## NaCr3O8 [C2/m]
ML-hybrid DFT (HSE06) results
electronic dielectric constant: 3.8

## Rb2AuTaS4 [Fddd]
ML-DFT (r2SCAN) results
ion-clamped dielectric constant (r²SCAN): 4.1

## Mg2As2WO10 [Pc]
ML-DFT (r2SCAN) results
electronic dielectric constant: 3.8

## SrSc2TiS6 [C2]
ML-DFT (r2SCAN) results
ion-clamped dielectric constant (r²SCAN): 7.0

## MgZn4Al10O20 [Cmme]
ML-r2SCAN and HSE06 results
electronic dielectric constant: 2.9

## SrLi2SiSe2S2 [C2]
ML-hybrid DFT (HSE06) results
electronic dielectric constant: 4.5

## BaAm2Si2S8 [Cc]
ML-DFT (r2SCAN) results
ion-clamped dielectric constant (r²SCAN): 5.9

## NiCSe4 [Cc]
ML-r2SCAN+U and HSE06 results
electronic dielectric constant: 10

## Bi12NiMg20 [C2]
ML-hybrid DFT (HSE06) results
electronic dielectric constant: 14

## Ca3SiSeO7 [P1]
ML-hybrid DFT (HSE06) results
electronic dielectric constant: 3.0

## ZrSb2O7 [P21/c]
ML-hybrid DFT (HSE06) results
electronic dielectric constant: 4.0

## Hf(P2S6)2 [I41/a]
ML-hybrid DFT (HSE06) results
electronic dielectric constant: 4.9